Machine-learning estimates for possibly hypothetical materials (not first-principles results)

With ML-DFT (r2SCAN), we obtain for amorphous SiO2/HfO2 with an oxide layer of 50% Ge and 50% Sr (remark: a learned potential made the glass; this method failed a lab check; the HfO2 is largely crystalline) a shift in threshold voltage of -0.633 V. Calculations on a-SiN (atomic ratio Si:N = 74:26, 2.279 g/cm3) with ML-DFT (r2SCAN) (remark: a learned potential made the glass) yield a static relative permittivity of 13.9. With ML-DFT (r2SCAN), we obtain for a neutral missing Cu atom (v(Cu)) in tetragonal Cu2BeSiS4 (I-4) (Cu-rich) a formation enthalpy of 0.68 eV. With ML-r2SCAN+rVV10, we obtain for a-Ge–Te–S (44 at.% Ge, 21 at.% Te and 35 at.% S) (remark: a learned potential made the glass) a mass per unit volume of 4.24 g/cm3.